| Compound | Symmetry | System | Method | Remark | Result |
|---|---|---|---|---|---|
| cubic Nb6Cu8Be15 | Fm-3m | - | ML-r²SCAN, quasi-harmonic to first order | - | mean linear thermal expansion coefficient at 300 K from r2SCAN 8.7 ppm/°C |
| NaH5P2O6 | P4mm | (210) surface, from the bulk band edges | ML-HSE06 | - | IP 8.20 eV |
| amorphous In76Sb24 oxide | - | - | ML-r2SCAN | a learned potential made the glass | zero-frequency dielectric constant 15.8 |
| Cr3Ge on O-terminated diamond(001) | - | - | ML-r²SCAN with HSE06 band edges | this method failed a lab check | n-type Schottky barrier height 2.84 eV |
| film of V2C (111) on Si2N2O (100) | - | - | ML-r²SCAN+rVV10 | this method failed a lab check | interfacial work of separation 3.62 J/m^2 |
| (110) tetragonal Sc4Cu2O surface | I4/mmm | - | ML-r2SCAN | - | work function 3.11 eV |
| trigonal Cs3Sc(PO4)2 | P-3m1 | - | ML-r²SCAN and HSE06 | - | static dielectric constant κ 11.0 |
| cubic Gd3AsSe3 | Pm-3m | - | ML-r2SCAN | - | shear elastic modulus 42.8 GPa |
| tetragonal Rb4Tl6Cd3I5Cl11 | I-42m | - | ML-r²SCAN+rVV10 | - | estimated energy gap 3.08 eV |
| monoclinic K4Cu3(HAsO4)2(AsO4)2 | P2_1/c | - | ML-r2SCAN | - | effective mass (holes) 18.7 m_0 |
| RhPb2 on InGaP2(110) | - | - | ML-r²SCAN with HSE06 band edges | this method failed a lab check | n-type Schottky barrier height 0.94 eV |
| monolayer MoSSe (Se side down) on NiTe2 | - | - | ML-r²SCAN+rVV10 with HSE06 band edges | this method failed a lab check | n-type Schottky barrier height 0.96 eV |
| monoclinic ordered K0.5Na0.5TeP | P2_1 | - | ML-r²SCAN and r²SCAN+rVV10 | - | static dielectric constant κ 10.5 |
| MgLa2Ta3C6 | P-3m1 | (10-12) surface | an ML model of the study of adsorption in HSE06+D4 (starting from r²SCAN+rVV10's structures) | - | HSE06+D4 adsorption energy of oxygen -1.58 eV |
| KGeIO6 | P312 | (0001) surface | ML-r2SCAN | - | IP 5.38 eV |
| monoclinic scandium difluoride | P2_1/c | - | ML-r2SCAN | without LO-TO splitting | ω_max(Γ) 487 1/cm |